{"formula": "tetragonal YAgIrSi₂", "sg": "I4̄m2, No. 119", "xc": "ML-r2SCAN", "elastic constant (C66) [GPa]": 49.7}
{"formula": "orthorhombic SrAsTe", "sg": "Immm, No. 71", "xc": "ML-vdW-DF-cx", "density [g/cm³]": 5.18}
{"formula": "Mg2Pd5Te", "sg": "Pbam", "xc": "ML-r2SCAN", "magnetic moment [μB/atom]": 0.000}
{"formula": "monoclinic Rb₂PdS₂", "sg": "P2₁/c, No. 14", "xc": "ML-r²SCAN with spin–orbit coupling", "valence spin splitting [meV]": 0.00}